Estimated by a model fitted to DFT

ML-predicted HSE06 predicts that one C atom in place of a host N atom adjacent to one N atom in an interstitial position in wurtzite GaN in P63mc (remark: shallow levels aren't counted) has a charge transition level (+2/0) below the conduction band minimum of 1.82 eV.
ML-HSE06 predicts that the N_O-Co_i complex in rutile GeO2 (remark: shallow levels aren't counted) has a E_C − ε(+3/+2) of 3.47 eV.
ML-predicted HSE06 predicts that the first-neighbour pair formed by one Ba atom in place of a host Ga atom and substitutional Li on the Ga site in zinc-blende GaAs in F-43m (remark: shallow levels aren't counted) has a -1/-2 thermodynamic level below the CBM of 0.66 eV.
ML-HSE06 gives a Cl atom occupying a S site paired with an Y_Mo substitution in 2H-MoS2 (remark: shallow levels aren't counted) a depth of the 0/-1 level below the CBM of 1.19 eV.
surrogate HSE06 predicts that the Ga_P-Sn_In pair in zinc-blende InP in F-43m (remark: shallow levels aren't counted) has a ε(0/-1) measured down from the conduction band edge of 0.54 eV.
ML-estimated HSE06 gives B substituting for N with the W_B substitutional defect as its nearest neighbour in hexagonal BN (remark: shallow levels aren't counted) a distance of the +3/+2 level below the conduction band of 5.22 eV.
ML-HSE06 predicts that a C_i interstitial beside substitutional As on the Ga sublattice in zinc-blende GaP (remark: shallow levels aren't counted) has a transition level below conduction band (0/-1) of 0.36 eV.
estimated HSE06 predicts that Si replacing an O atom next to an Y_Ti substitution in anatase (TiO2) (remark: shallow levels aren't counted) has an energy of the -2/-3 transition below the conduction band bottom of 0.14 eV.
ML-predicted HSE06 predicts that B at a site normally held by Hf paired with substitutional F on the O site at nearest-neighbour distance in ferroelectric orthorhombic HfO2 (remark: shallow levels aren't counted) has a +2/+1 level below the conduction band minimum of 5.4 eV.
ML-HSE06 predicts that C on the O sublattice in the first coordination shell of a single Te atom replacing O in β-Ga2O3 in C2/m (remark: shallow levels aren't counted) has a +2/0 transition level relative to the CBM (downward) of 1.95 eV.
ML-estimated HSE06 predicts that Al on Si's site next to Si on O's site in quartz (SiO2) in P3221 (remark: shallow levels aren't counted) has a +3/+2 level below the conduction band minimum of 6.5 eV.
ML-predicted HSE06 gives a complex of substitutional Ta on the Zr sublattice and W on the Zr site in monoclinic ZrO2 (remark: shallow levels aren't counted) a +1/0 transition level relative to the CBM (downward) of 0.7 eV.